According to ML-hybrid DFT (HSE06), amorphous Ge11Ga4Te85 (remark: a learned potential made the glass) has a predicted E<sub>g</sub> excluding tail states of 1.20 eV.